Properties predicted by machine learning for known or invented materials

ML-r2SCAN+rVV10 gives a TiS2 contact to 1L MoTe2 a unrelaxed work of separation of 0.3 J/m².
an ML model of a dielectric-dependent hybrid with spin–orbit coupling gives the KNb0.75Ta0.25O3/Pb0.5Ba0.5SnO3 heterojunction grown on LSAT(001) (remark: this method failed a lab check) an electron barrier from the first layer into the second of 0.4 eV.
ML-DFT (r2SCAN) predicts that Li2Zr3Ta2C4N2 in P-3m1, trigonal has a formation energy of -1.0 eV per atom.
ML-r2SCAN+rVV10, quasi-harmonic to first order gives SnBi4As3 in R3m, rhombohedral a mean linear thermal expansion at 300 K by r2SCAN of 12 10⁻⁶/K.
ML-r2SCAN+U predicts that AgNiCoF6 in P-1, triclinic has a shear modulus of 21 GPa.
ML-r2SCAN+rVV10 gives glassy Y0.56Ta0.44Ox (remark: a learned potential made the glass) a density of 6.8 g/cm³.
ML-r2SCANh gives BaMnSc2S5 in P-1, triclinic a static dielectric constant of 17.
ML-r2SCAN+rVV10 gives GdSc15O24 in P1, triclinic a predicted band gap of 4.3 eV.
ML-DFT (r2SCAN) predicts that a MnGa2HgI2(301) slab in I4/mmm, tetragonal has a surface energy of 0.1 J/m².
ML-r2SCAN+rVV10 gives the (100) surface of Sn11As4 in F-43m a surface energy of 0.7 J/m².
ML-r2SCAN+rVV10 gives amorphous Te61Pb39 oxide (remark: a learned potential made the glass) a formation energy of -1.2 eV/atom.
ML-hybrid DFT (HSE06) predicts that MgCrCuBi4Te4 in Amm2 has a predicted band gap of 0.0 eV.
ML-r2SCAN+U+rVV10, with HSE06's ε∞ predicts that BiCo3O8 in P21 has a static dielectric constant of 14.
ML-DFT (r2SCAN) predicts that a single Ta ↔ Ge site swap in Ta2Ge in I4/mcm, tetragonal (charge: 0) has an energy to exchange two nearby atoms of 3.4 eV.
ML-hybrid DFT (HSE06) gives Ba2BiNbO6 in Fm-3m, cubic a predicted band gap of 3.2 eV.
ML-PBEsol with spin–orbit coupling gives Si2HfPd in Fm-3m, cubic a resistivity at 300 K of 34 μΩ cm.
ML-r2SCAN+rVV10 gives Pd(111) bonded to HfN(001) (rock salt type) (remark: this method failed a lab check) a work of separation of 4.1 J/m².
ML-r2SCAN+rVV10 predicts that glassy Ta0.7Al0.22W0.08Ox (remark: a learned potential made the glass) has a density of 6.6 g/cm³.
ML-hybrid DFT (HSE06) predicts that a CoCr7F12(01-12) slab in R-3, rhombohedral (from the bulk band edges) has an ionization potential of 4.7 eV.
ML-r2SCAN, quasi-harmonic to first order gives Ta3VRu2 in Cmmm, orthorhombic a mean linear thermal expansion at 300 K by r2SCAN of 6 10⁻⁶/K.
ML-r2SCAN+rVV10 predicts that Pm-3m TmTl(111) on Fm-3m ZrN(100) (remark: this method failed a lab check) has a work of separation of 1.9 J/m².
ML-hybrid DFT (HSE06) predicts that AgGa(SeO4)2 in R-3 has a predicted band gap of 4.0 eV.
ML-r2SCAN+U gives a MnInF5(100) slab in Pbam, orthorhombic a surface energy of 0.5 J/m².
ML-DFT (r2SCAN) gives neutral V(N) in Ti4NbC4N in I4/m, tetragonal (at the N-rich extreme) a formation energy of 2.8 eV.
ML-DFT (r2SCAN) predicts that amorphous Si87Sr8Al5 oxide (remark: a learned potential made the glass) has a static dielectric constant of 4.8.
ML-r2SCAN+rVV10 predicts that cubic Yb(100) on cubic KF(100) (remark: this method failed a lab check) has a work of separation of 0.5 J/m².
ML-hybrid DFT (HSE06) predicts that a Cs2HgO2(102) slab in I4/mmm, tetragonal (from the bulk band edges) has an ionization potential of 4.2 eV.
ML-r2SCAN+U predicts that Cs2UF6 in P-3m1 has a formation energy of -3.7 eV per atom.
ML-DFT (r2SCAN) predicts that LiZr4Au2C8 in C2/m has a bulk modulus of 150 GPa.
ML-DFT (r2SCAN) gives BaAg2RhO5 in Immm, orthorhombic a formation energy of -1.1 eV per atom.
an ML model of a dielectric-dependent hybrid with spin–orbit coupling predicts that the β-In0.5Al0.5GaO3/β-Ga1.75In0.25O3 heterojunction grown on β-Al0.5In0.25Ga1.25O3(001) (remark: this method failed a lab check) has an electron barrier from the first layer into the second of -0.1 eV.
ML-r2SCAN+rVV10 predicts that RbTlHg2Se4 in I222, orthorhombic has a hole mass of 1.2 m_e.